compound  symmetry  method  longitudinal sound speed [km/s]
SrTi2WO8  Cmmm  ML-r²SCAN  7.06
La2Ag3Sb4Ge  #115  ML-r²SCAN  3.45
ZnAlPTe  #160  ML-r²SCAN+rVV10  5.22
Ba3PbAu  #221  ML-r²SCAN+rVV10  2.61